Read every value below as a machine-learned estimate of what the stated method would give, not as a calculation or measurement. Some random noise has been added.

Here the pair binding energy (neutral defects, positive if bound) for Ta on Ge's site next to interstitial Zr in zinc-blende SiGe (F-43m, an ordered alloy) is given by ML-HSE06 as 1.74 eV.
For As on Ge's site next to Cd on Ge's site in diamond-cubic Ge (Fd-3m), the binding energy (positive if they attract) (between neutral defects) at the ML-HSE06 level of theory is about 1.9 eV.
ML-HSE06 neutral-interstitial binding energy for the complex formed when one S atom in an interstitial position joins a vacancy decorated with four Sn on adjacent substitutional sites in diamond-cubic Ge (Fd-3m): 2.56 eV.
Q: What is the ML-HSE06 binding energy (positive if they attract) (between neutral defects) for the O_i-Cr_Si complex in diamond cubic silicon? A: 0.86 eV.
Based on ML-HSE06, the total vacancy-dopant binding energy for a vacancy whose nearest neighbours include one Se and two Sb in α-Ge (remark: all defects neutral) is estimated at 5.1 eV.
For a dopant-vacancy complex of composition C2As2V in Ge (remark: all defects neutral), ML-HSE06 gives the total cluster binding energy as 3.7 eV.
ML-HSE06 | interstitial Ni paired with interstitial W (Ni_i–W_i) in zinc-blende SiGe (F-43m, ordered alloy) | binding energy E_b (neutral defects, energy released on pairing) | 0.6 eV
If you need the binding energy (positive if they attract) (between neutral defects) for Sr on Si's site next to interstitial Li in zinc-blende SiGe (F-43m, an ordered alloy), ML-HSE06 gives about 1.9 eV.
In the case of Al on Ge's site next to interstitial Hf in zinc-blende SiGe (F-43m, an ordered alloy), the binding energy (positive if they attract) (between neutral defects) from ML-HSE06 is about 1.5 eV.
The predicted interstitial trapping energy (energy before capture minus energy after, neutral charge states throughout) for an interstitial Sc atom held at a vacancy whose nearest neighbours include two Bi in Si, using ML-HSE06, is 2.1 eV.
[ML-HSE06] The pairing energy (neutral pair from neutral constituents, positive if bound) for the Pd interstitial neighboring the Li interstitial in diamond cubic Si is 0.9 eV.
For B at an interstitial site neighboring substitutional Nb (B_i–Nb_Ge) in diamond-cubic germanium, we find the ML-HSE06 binding energy (positive if they attract) (between neutral defects) to be about 1.73 eV.
For the interstitial-to-cluster binding energy of the Sc_i defect bound to a vacant site bordered by three Sb in substitutional positions in diamond cubic elemental silicon (Fd-3m) (remark: all defects neutral), ML-HSE06 yields about 2.65 eV.
Modelling the Pd-H pair (PdSi–HSi) in zincblende SiGe (modeled as an ordered alloy) with ML-HSE06, one finds that the binding energy E$_b$ (> 0 is attractive) for neutral pair from neutral constituents is 1.4 eV.
System: Sn on Si's site next to interstitial O in diamond cubic Si (Fd-3m); functional: ML-HSE06; binding energy E_b (energy cost of separating the pair) for neutral pair from neutral constituents: 0.2 eV.
Density functional theory with ML-HSE06 puts the vacancy-dopant cluster binding energy (amount by which the neutral cluster lies below all its isolated neutral parts) for the SnNV complex in elemental silicon-I at 3.5 eV.
Modelling the vacancy-dopant cluster BeSe3V in Si (remark: all defects neutral) with ML-HSE06, one finds that the cumulative binding energy is 9.7 eV.
Q: What is the ML-HSE06 binding energy (positive if they attract) (between neutral defects) for the Co_{Ge}–Nbᵢ pair in diamond-cubic Ge? A: 2.5 eV.
